Approximate values: calculated results with some random noise added.

Approximate HSE06+SOC | an AlGaSb (87.5% Al)/InAlSb (6.25% In) heterostructure, strained to GaSb (001) | CBM of In0.0625Al0.9375Sb relative to Al0.875Ga0.125Sb | 0.2 eV
For Hf(Al)–Ca(Al) in sapphire (Al2O3), the (1−/2−) thermodynamic transition level above the valence band edge at the approximate r2SCAN level of theory is about 7.15 eV.
In the approximate r2SCAN description of interfacial N-site S in the In0.25Ga0.75N/GaN(0001) heterostructure (0.95×10¹⁴ cm⁻²), the energy to transfer the dopant from the GaN interior to the interface is -0.66 eV.
If approximate HSE06+SOC is used for an InAlSb (56.25% In)/InAsSb (50% Sb) heterostructure, strained to In0.5625Al0.4375Sb (001) (remark: a layer has next to no gap), the resulting CBM of InAs0.5Sb0.5 relative to In0.5625Al0.4375Sb is about -0.90 eV.
Q: What is the approximate r2SCAN+rVV10 with HSE06 band edges CBM of TaRuSb relative to GeS for TaRuSb(110) grown on GeS(100)? A: about 0.11 eV.
Result for F(i)–S(O) in baddeleyite-type HfO2 (remark: S_O–F_i(+3) can rearrange into a lower defect; S_O–F_i can rearrange into a lower defect; the host may rearrange around S_O–F_i(+3)), approximate HSE06 level, (3+/2+) thermodynamic transition level below the conduction band edge: 4.24 eV.
Approximate r2SCAN puts the energy of the highest-lying transition state in which the impurity atom moves for tantalum-vacancy-assisted migration of tantalum-site molybdenum in rock salt TaC (Fm-3m) (remark: The lowest form has the vacancy as far from the guest as the definition allows, so they may repel, and be kept together only by the definition) at 4.3 eV.
Result for B on Si's site next to interstitial H in HfSiO4 (I41/amd), approximate PBE0 level, (1+/0) thermodynamic transition level above the valence band edge: about 1.0 eV.
For Cd on Ga's site next to interstitial H in zinc-blende GaP (F-43m), the approximate HSE06 pair binding energy for neutral pair from neutral constituents (energy cost of separating the pair) is about 2.4 eV.
With approximate HSE06, the (1+/2−) thermodynamic transition level below the conduction band edge for C on O's site next to Zr on Hf's site in HfO2 (Pca21) is about 3.07 eV.
Method: approximate HSE06; property: pair binding energy for neutral pair from neutral constituents (energy cost of separating the pair); structure: Y on Sn's site next to a vacancy of O in α-SnO (P4/nmm) (remark: Y_Sn–v_O(+1) has rearranged away from the named sites); value: -0.23 eV.
What does approximate r2SCAN give for the single-vacancy formation energy of gold-vacancy-assisted migration of gold-site ruthenium in Au? 0.39 eV.
We report the approximate r2SCAN migration barrier for 3D diffusion for nickel-vacancy-assisted migration of nickel-site vanadium in fluorite-type NiSi2 (Fm-3m) (remark: The search reached its limit of time before it had tried every likely hop, so a lower path is likelier than usual; The final single points moved r2SCAN's barrier by +0.37 eV, so it depends on the k-points, or on which electronic state a run finds; In r2SCAN the search met a form with two or more host atoms on other elements' sites, 2.4 eV under the path's top) as about 3.00 eV.
The short answer is that the approximate HSE06 pair binding energy for neutral pair from neutral constituents (energy cost of separating the pair) for V(O)–Mg(Si) in low quartz (SiO2) (remark: the host may rearrange around Mg_Si(0)) is about 5.4 eV.
